Formula; Functional; Predicted first layer's gap [eV]
interface of GaP0.3125As0.6875 with Si0.21875Ge0.6875Al0.09375 grown on Ge(110); ML-HSE06+SOC; 1.49